# Learned estimates of DFT results for possibly hypothetical materials (not calculations)

Calculations on Ca4RhO6 in R-3c with ML-r2SCAN (remark: without LO-TO splitting) yield a maximum zone-center phonon frequency (no LO-TO splitting) of 609 cm-1.
With ML-r2SCAN, we obtain for rhombohedral ZrSiSe4O12 in R3 (remark: without LO-TO splitting) a maximum zone-center phonon frequency (no LO-TO splitting) of 965 cm-1.
Calculations on LuO(NO3) in I-4 with ML-r2SCANh (remark: without LO-TO splitting) yield a maximum zone-center phonon frequency (no LO-TO splitting) of 1581 cm-1.
Calculations on monoclinic Cd(HfO)2(AsO4)2 in C2/m with ML-r2SCAN+U (remark: without LO-TO splitting) yield a maximum zone-center phonon frequency (no LO-TO splitting) of 962 cm-1.
Calculations on rhombohedral AgSb2TeSe3 in R-3m with ML-r2SCAN+rVV10 (remark: without LO-TO splitting) yield a maximum zone-center phonon frequency (no LO-TO splitting) of 198 cm-1.
With ML-r2SCAN, we obtain for orthorhombic CaNiC2 in Amm2 (remark: without LO-TO splitting) a maximum zone-center phonon frequency (no LO-TO splitting) of 1518 cm-1.
With ML-r2SCAN+rVV10, we obtain for monoclinic TiSeS2 in P21/m (remark: without LO-TO splitting) a maximum zone-center phonon frequency (no LO-TO splitting) of 502 cm-1.
With ML-r2SCAN, we obtain for orthorhombic GdHoCo2N4 in Cmme (remark: without LO-TO splitting) a maximum zone-center phonon frequency (no LO-TO splitting) of 766 cm-1.
Calculations on monoclinic Be2MnTe3 in Cc with ML-r2SCAN+rVV10 (remark: without LO-TO splitting) yield a maximum zone-center phonon frequency (no LO-TO splitting) of 465 cm-1.
With ML-r2SCANh, we obtain for SrCa3Ti4O12 in P-1 (remark: without LO-TO splitting) a maximum zone-center phonon frequency (no LO-TO splitting) of 832 cm-1.
Calculations on tetragonal Sr2OTe in P4/nmm with ML-r2SCAN (remark: without LO-TO splitting) yield a maximum zone-center phonon frequency (no LO-TO splitting) of 421 cm-1.
Calculations on hexagonal Ga2BV3O12 in P63/m with ML-r2SCANh (remark: without LO-TO splitting) yield a maximum zone-center phonon frequency (no LO-TO splitting) of 1257 cm-1.
Calculations on orthorhombic CoBS3 in Cmc21 with ML-r2SCAN+rVV10 (remark: without LO-TO splitting) yield a maximum zone-center phonon frequency (no LO-TO splitting) of 766 cm-1.
With ML-PBEsol+U, we obtain for tetragonal Cd7NiO8 in P4/mmm (remark: without LO-TO splitting) a maximum zone-center phonon frequency (no LO-TO splitting) of 458 cm-1.
Calculations on Cs4PbBr6 in R-3c with ML-r2SCAN+rVV10 (remark: without LO-TO splitting) yield a maximum zone-center phonon frequency (no LO-TO splitting) of 131 cm-1.
With ML-r2SCAN, we obtain for rhombohedral Zn10CdSi5O21 in R-3c (remark: without LO-TO splitting) a maximum zone-center phonon frequency (no LO-TO splitting) of 1008 cm-1.
With ML-HSE06, we obtain for Sr6Hf3TiO16 in Pmm2 (remark: without LO-TO splitting) a maximum zone-center phonon frequency (no LO-TO splitting) of 915 cm-1.
Calculations on monoclinic BaSbF5 in Cc with ML-r2SCAN (remark: without LO-TO splitting) yield a maximum zone-center phonon frequency (no LO-TO splitting) of 528 cm-1.
With ML-r2SCAN+U, we obtain for monoclinic YGdCuTiO6 in Pc (remark: without LO-TO splitting) a maximum zone-center phonon frequency (no LO-TO splitting) of 724 cm-1.
Calculations on orthorhombic Y2CoTiO6 in Fmm2 with ML-r2SCAN+U (remark: without LO-TO splitting) yield a maximum zone-center phonon frequency (no LO-TO splitting) of 715 cm-1.
Calculations on tetragonal Na2Gd3VW4O20 in I-4 with ML-r2SCAN (remark: without LO-TO splitting) yield a maximum zone-center phonon frequency (no LO-TO splitting) of 965 cm-1.
With ML-r2SCAN, we obtain for rhombohedral Ta3C2H in R3m (remark: without LO-TO splitting) a maximum zone-center phonon frequency (no LO-TO splitting) of 1081 cm-1.
Calculations on monoclinic Sc6BiSb2Te3 in C2/m with ML-r2SCAN+rVV10 (remark: without LO-TO splitting) yield a maximum zone-center phonon frequency (no LO-TO splitting) of 235 cm-1.
With ML-r2SCAN, we obtain for cubic Mg2PdAg in F-43m (remark: without LO-TO splitting) a maximum zone-center phonon frequency (no LO-TO splitting) of 267 cm-1.